Estimates, from a fitted model

For each compound: ML-estimated dielectric constant; ML-estimated Debye temperature [K]; ML-estimated fundamental gap [eV]; ML-estimated heat conductivity [W m⁻¹ K⁻¹]; ML-estimated volume per atom [Å³]
Ca₄ErGa₃O₁₀: 12.2, 453, 5.06, 2.6, 13.67
BrN: 4.48, 117, 3.26, 2.0, 28.0
samarium pyrogermanate (Sm₂Ge₂O₇): 12.3, 439, 5.02, 2.6, 13.20
Pr₂.₅₅Tm₀.₄₅Ga₅O₁₂: 14.9, 479, 4.52, 3.9, 12.48
Sr₄HoB₃O₁₀: 10.5, 408, 5.97, 1.6, 13.54
Ba2YbNbCe0.0173Dy0.0007O6.04: 34.4, 401, 3.87, 3.0, 14.74
Sr₂MgCrO₆: 18.9, 500, 1.52, 3.9, 11.94
Cr₀.₀₄₉₃Ga₀.₉₃₇₃Ta₀.₉₉₃₄Te₀.₀₂O₄: 23.9, 495, 4.30, 3.4, 10.89
ZnAlSiO₄(OH): 7.5, 615, 6.51, 4.2, 9.67
Tm0.08B0.02Fe0.242Y1.658S3: 16.2, 325, 1.59, 1.4, 21.6
Y₁₀Be₈Ge₃O₂₉: 11.5, 595, 5.88, 4.2, 11.27
CsTe₄O₃N₂H₄Br: 8.7, 160, 2.41, 0.70, 20.2
fluorine (F): 2.82, 157, 6.13, 2.3, 15.15
Se₂Cl₂O₇: 5.8, 196, 4.11, 2.1, 17.51
MnH₄: 11.9, 537, 3.67, 9, 7.07
K₀.₉Cs₀.₁Cl: 4.87, 213, 8.25, 3.1, 32.4
GeS₄Pb: 18.8, 193, 2.21, 1.3, 25.0
Gd2Pr2Te2SiO12: 14.8, 341, 4.21, 1.4, 14.41
sodium antimonite (NaSbO₂): 9.8, 287, 2.82, 2.8, 15.88
Ba2CuO3: 15.9, 334, 1.35, 2.0, 17.09
Ag0.75Na0.25NiF3: 7.6, 331, 4.21, 1.4, 12.26
Cd₀.₅Pb₀.₅I₂: 14.0, 109, 2.72, 0.39, 38.8
YbGaO3 (Pnma): 19.4, 493, 3.59, 5.1, 10.79
Ca₄Mn₃Si₆Pb₈O₂₉: 18.7, 334, 2.76, 1.2, 14.43